Estimates for ideal, clean interfaces

crystal & method & remark & W$_{sep}$ [J m⁻²] \\
\hline
F-43m InAs(100) on C2/m BaBiO3(111) & ML-predicted r2SCAN+rVV10 & - & 1.34 \\
hexagonal Y$_5$Si$_3$(10$\bar{1}$0) with a tetragonal Mo$_3$B$_2$(110) overlayer & ML-predicted r2SCAN+rVV10 & - & 4.31 \\
cubic CsPbCl$_3$(110) with a hexagonal Ti(0001) overlayer & ML-predicted r2SCAN+rVV10 & this method failed a lab check: work of separation & 1.76 \\
hexagonal LaSeF(10$\bar{1}$4) with a cubic Fe(110) overlayer & ML-predicted r2SCAN+rVV10 & this method failed a lab check: work of separation & 1.6 \\
ruthenium diboride-structured OsB$_2$(110)/Y(0001) interface & ML-predicted r2SCAN+rVV10 & this method has passed no lab check, and failed one on pairs that react & 4.14 \\
W(110) (Im$\bar{3}$m) with an orthorhombic Cr$_3$C$_2$(101) overlayer & ML-predicted r2SCAN+rVV10 & - & 5.63 \\
R-3m LiPb(11-20) on P2/c InNbO4(010) & ML-predicted r2SCAN+rVV10 & this method failed a lab check: work of separation & 1.2 \\
hexagonal C(0001) with a tetragonal ZrH$_2$(101) overlayer & ML-predicted r2SCAN+rVV10 & - & 0.48 \\
FeB-structured HfSi(111)/Bi(0001) interface & ML-predicted r2SCAN+rVV10 & this method has passed no lab check, and failed one on pairs that react & 0.91 \\
I41/a CaWO4(001) on Pbcn BiVO4(010) & ML-predicted r2SCAN+rVV10 & - & 1.25 \\
Ti-terminated 211 MAX-structured Ti$_2$SnC(0001)/Ir(111) interface & ML-predicted r2SCAN+rVV10 & this method has passed no lab check, and failed one on pairs that react & 6.08 \\
trigonal Ta$_2$C(0001) with a cubic TbHg(100) overlayer & ML-predicted r2SCAN+rVV10 & - & 3.27 \\
cubic Mg$_2$Ge(111) with a tetragonal Si$_3$Ge(110) [diamond structure (100)] overlayer & ML-predicted r2SCAN+rVV10 & - & 1.54 \\
orthorhombic La$_2$TiO$_5$(100) with a cubic CoAl(110) overlayer & ML-predicted r2SCAN+rVV10 & this method failed a lab check: work of separation & 1.52 \\
rhombohedral Al$_2$O$_3$(0001) with a hexagonal LiPd(10$\bar{1}$1) overlayer & ML-predicted r2SCAN+rVV10 & this method failed a lab check: work of separation & 2.05 \\
Pnma TiB(001) on P42/mnm IrO2(110) & ML-predicted r2SCAN+rVV10 & - & 6.46 \\
cubic ScAl$_3$(110) with a tetragonal TiSb$_2$(101) overlayer & ML-predicted r2SCAN+rVV10 & - & 2.04 \\
Im-3m W(111) on Pm-3m FeRh(100) & ML-predicted r2SCAN+rVV10 & - & 5.83 \\
P4/nmm TaMoN(001) on R-3m LiPb(11-20) & ML-predicted r2SCAN+rVV10 & - & 1.11 \\
rhombohedral Ba$_3$V$_2$O$_8$(01$\bar{1}$2) with a W(111) (Im$\bar{3}$m) overlayer & ML-predicted r2SCAN+rVV10 & this method failed a lab check: work of separation & 1.25 \\
hexagonal Re(0001) with an orthorhombic ZrGe$_2$(010) overlayer & ML-predicted r2SCAN+rVV10 & - & 3.95 \\
TiO2-terminated cubic perovskite-structured BaTiO$_3$(001)/CuZn(110) interface & ML-predicted r2SCAN+rVV10 & this method failed a lab check: a work of adhesion's change between two substrates & 1.1 \\
tetragonal TeO$_2$(110) with a trigonal La$_2$O$_3$(0001) overlayer & ML-predicted r2SCAN+rVV10 & - & 0.93 \\
P6/mmm ZrB2(10-11) on R-3m BaSiF6(11-20) & ML-predicted r2SCAN+rVV10 & this method failed a lab check: work of separation & 0.58 \\